Surrogate-model predictions for possibly hypothetical materials (not first-principles results).

With ML-DFT-HSE06, we obtain for a (121) slab of Ca26CuF54 (Immm) (from the bulk band edges) an ionization energy of 8.28 eV.